GaCrO3 in Aem2, orthorhombic, (110) facet, from the bulk band edges / ML-HSE06 / ionization energy: 7.02 eV